Estimated by a model fitted to DFT

| compound | method | remark | separation work [J/m2] |
|---|---|---|---|
| film of β-PbF2(111) on InSe(0001) [P-6m2] | ML-estimated r2SCAN+rVV10 | - | 0.31 |
| Pnma Pd3B(010) on F-43m GaAs(110) | ML-estimated r2SCAN+rVV10 | this method failed a lab check: work of separation | 1.73 |
| film of hexagonal InGaO3(0001) on trigonal AgScSe2(10-10) | ML-estimated r2SCAN+rVV10 | - | 0.93 |
| Fm-3m TiC(100) on I4/mmm MoSi2(110) | ML-estimated r2SCAN+rVV10 | - | 2.84 |
| Pa-3 PdAs2(100) on P63/mmc Hf(10-11) | ML-estimated r2SCAN+rVV10 | - | 3.57 |
| Pnma ThS2(001) on I41/amd YVO4(100) | ML-estimated r2SCAN+rVV10 | - | 0.69 |
| film of α-W(110) on cubic Co2MnSi(110) | ML-estimated r2SCAN+rVV10 | - | 5.23 |
| film of AlB2-type YSi2(10-11) on trigonal Li2CeP2(0001) | ML-estimated r2SCAN+rVV10 | this method failed a lab check: work of separation | 0.73 |
| film of tetragonal HfH2(101) on hcp Er(0001) | ML-estimated r2SCAN+rVV10 | - | 2.31 |
| film of α-Ta(110) on rhombohedral NdAlO3(11-20) | ML-estimated r2SCAN+rVV10 | this method failed a lab check: work of separation | 2.31 |
| film of orthorhombic PdGe(101) on hexagonal Re(10-11) | ML-estimated r2SCAN+rVV10 | - | 3.96 |
| film of cubic La(100) on trigonal Li2CeP2(0001) | ML-estimated r2SCAN+rVV10 | this method failed a lab check: work of separation | 1.74 |